{"formula": "Tl2MoSe4", "sg": "I-42m", "case": "N on Se's site, in the growth that favours it most", "xc": "ML-r²SCAN with HSE06 band edges", "remark": "further charges may be stable", "E_form (E_F at midgap) [eV]": 2.41}